Properties predicted by machine learning for known or invented materials (not first-principles results).

[ML-r²SCAN+rVV10] α-Pt2Si(101)/cubic SrTiO3(110) stack: interface dipole (ID) = 0.78 eV
[ML-r²SCAN+rVV10] orthorhombic Ni3B(010)/trigonal GeO2(10-11) stack: interface dipole (ID) = -1.45 eV
[ML-r²SCAN+rVV10] ilmenite-type CaSnO3(0001)/pyrochlore Gd2Ti2O7(110) stack: interface dipole (ID) = -1.72 eV
[ML-r²SCAN+rVV10] tetragonal MgF2(100)/orthorhombic RuSb2(010) stack: interface dipole (ID) = 0.34 eV
[ML-r²SCAN+rVV10] AlB2-type ThNi2(0001)/cubic CdTe(100) stack: interface dipole (ID) = -0.23 eV
[ML-r²SCAN+rVV10] cubic AgBr(100)/tetragonal BaSrTi2O6(110) [perovskite (100)] stack: interface dipole (ID) = 0.72 eV
[ML-r²SCAN+rVV10] cubic CdS(100)/orthorhombic CoAsS(010) stack: interface dipole (ID) = -0.12 eV
[ML-r²SCAN+rVV10] cubic ScNiSb(110)/hexagonal CdSe(0001)A stack: interface dipole (ID) = -0.32 eV
[ML-r²SCAN+rVV10] Cm InGa3N4(010) [wurtzite (11-20)] on R-3m BaSiF6(11-20): interface dipole (ID) = 0.42 eV
[ML-r²SCAN+rVV10] tetragonal YPO4(110)/cubic PbTiO3(100) stack: interface dipole (ID) = 1.01 eV
[ML-r²SCAN+rVV10] hexagonal MnSb(10-11)/monoclinic SrBi2O4(100) stack: interface dipole (ID) = 1.33 eV
[ML-r²SCAN+rVV10] cubic SrCl2(111)/trigonal CaMg2As2(0001) stack: interface dipole (ID) = -0.17 eV